Surrogate-model predictions

When Ru migration by the interstitial mechanism in BAs (F-43m) (zinc-blende, charge +2) is calculated with ML-predicted HSE06 hybrid DFT, the migration barrier is 2.61 eV.
We ran ML-HSE06 hybrid DFT on Ni migration by the interstitial mechanism in ZrO2 (P42/nmc) (tetragonal, charge +2) and found that its migration barrier is 2.29 eV.
When Pd migration by the interstitial mechanism in InGaAs2 (P-4m2) (ordered zinc-blende, charge +2) is calculated with ML-estimated r2SCAN meta-GGA, the migration barrier is 0.5 eV.
When C migration by the interstitial mechanism in GaP (F-43m) (zinc-blende, charge -1) is calculated with ML-r2SCAN meta-GGA, the migration barrier is 0.95 eV.
We ran surrogate r2SCAN meta-GGA on Si migration by the interstitial mechanism in LiTaO3 (R3c) (rhombohedral, charge 0) and found that its migration barrier is 1.06 eV.
When vacancy-assisted diffusion of substitutional fluorine on sulfur sites in zinc sulfide (F-43m) (zinc-blende, q=+1) is calculated with surrogate r2SCAN meta-GGA, the migration barrier is 2.57 eV.
We ran ML-r2SCAN meta-GGA on interstitial niobium (Nb_i) diffusion in SiGe (F-43m) (ordered zinc-blende, q=+1) and found that its migration barrier is 1.86 eV.
We ran surrogate r2SCAN meta-GGA on interstitial carbon (C_i) diffusion in lanthanum oxide (P-3m1) (hexagonal, q=0) and found that its migration barrier is 1.64 eV.
We ran ML-predicted r2SCAN meta-GGA on interstitial tantalum (Ta_i) diffusion in aluminum arsenide (F-43m) (zinc-blende, q=+1) and found that its migration barrier is 1.64 eV.
When vacancy-assisted diffusion of substitutional selenium on oxygen sites in YAG (Ia-3d) (garnet, q=0) is calculated with estimated HSE06 hybrid DFT, the migration barrier is 3.86 eV.
When interstitial nitrogen (N_i) diffusion in silicon carbide (P6_3mc) (4H, q=+1) is calculated with estimated r2SCAN meta-GGA, the migration barrier is 2.1 eV.
When interstitial argon (Ar_i) diffusion in cuprous oxide (Pn-3m) (cuprite, q=0) is calculated with ML-estimated r2SCAN meta-GGA, the migration barrier is 0.38 eV.
When vacancy-assisted diffusion of substitutional strontium on nickel sites in nickel disilicide (Fm-3m) (fluorite-type) is calculated with surrogate r2SCAN meta-GGA, the migration barrier is 3.5 eV.
We ran surrogate r2SCAN meta-GGA on vacancy-assisted diffusion of substitutional zirconium on zinc sites in zinc telluride (F-43m) (zinc-blende, q=-2) and found that its migration barrier is 1.52 eV.
We ran ML-HSE06 hybrid DFT on Ge migration by the interstitial mechanism in YF3 (Pnma) (orthorhombic, charge +2) and found that its migration barrier is 1.35 eV.
We ran ML-predicted r2SCAN meta-GGA on interstitial sulfur (S_i) diffusion in yttrium oxyfluoride (R-3m) (rhombohedral, q=0) and found that its migration barrier is 1.12 eV.
When vacancy-assisted diffusion of substitutional tungsten on yttrium sites in yttrium oxide (Ia-3) (bixbyite, q=-2) is calculated with estimated r2SCAN meta-GGA, the migration barrier is 3.29 eV.
When interstitial helium (He_i) diffusion in rhodium (Fm-3m) (fcc) is calculated with surrogate r2SCAN meta-GGA, the migration barrier is 0.29 eV.
We ran ML-predicted r2SCAN meta-GGA on vacancy-assisted diffusion of substitutional molybdenum on silicon sites in cobalt disilicide (Fm-3m) (fluorite-type) and found that its migration barrier is 2.13 eV.
We ran ML-predicted r2SCAN meta-GGA on interstitial hydrogen (H_i) diffusion in platinum (Fm-3m) (fcc) and found that its migration barrier is 0.63 eV.
We ran surrogate r2SCAN meta-GGA on interstitial platinum (Pt_i) diffusion in indium phosphide (F-43m) (zinc-blende, q=+2) and found that its migration barrier is 0.99 eV.
When vacancy-assisted diffusion of substitutional selenium on oxygen sites in magnesium oxide (Fm-3m) (rock-salt, q=0) is calculated with ML-predicted HSE06 hybrid DFT, the migration barrier is 4.84 eV.
When vacancy-assisted diffusion of substitutional phosphorus on oxygen sites in hafnium silicate (I4_1/amd) (zircon-type, q=+1) is calculated with estimated HSE06 hybrid DFT, the migration barrier is 2.46 eV.
When interstitial antimony (Sb_i) diffusion in alumina (R-3c) (corundum, q=+3) is calculated with ML-r2SCAN meta-GGA, the migration barrier is 3.17 eV.
When interstitial tungsten (W_i) diffusion in germanium dioxide (P3_121) (α-quartz, q=0) is calculated with ML-HSE06 hybrid DFT, the migration barrier is 1.86 eV.
We ran surrogate r2SCAN meta-GGA on interstitial palladium (Pd_i) diffusion in boron nitride (F-43m) (zinc-blende, q=+1) and found that its migration barrier is 1.46 eV.
We ran ML-estimated r2SCAN meta-GGA on interstitial tellurium (Te_i) diffusion in indium oxide (Ia-3) (bixbyite, q=+2) and found that its migration barrier is 1.32 eV.
We ran ML-r2SCAN meta-GGA on interstitial hafnium (Hf_i) diffusion in tungsten diselenide (P6_3/mmc) (bulk 2H, q=+1) and found that its migration barrier is 1.88 eV.
When interstitial hafnium (Hf_i) diffusion in tungsten disulfide (P6_3/mmc) (bulk 2H, q=+1) is calculated with ML-r2SCAN meta-GGA, the migration barrier is 1.75 eV.
When vacancy-assisted diffusion of substitutional aluminum on carbon sites in tantalum carbide (Fm-3m) (rock-salt) is calculated with estimated r2SCAN meta-GGA, the migration barrier is 4.32 eV.
We ran surrogate HSE06 hybrid DFT on vacancy-assisted diffusion of substitutional chlorine on germanium sites in germanium (Fd-3m) (diamond-cubic, q=+1) and found that its migration barrier is 1.75 eV.
We ran ML-estimated r2SCAN meta-GGA on Ca migration by the vacancy mechanism in TiO2 (I41/amd) (anatase, on Ti's site, paired with a vacancy of Ti, charge -6) and found that its migration barrier is 2.29 eV.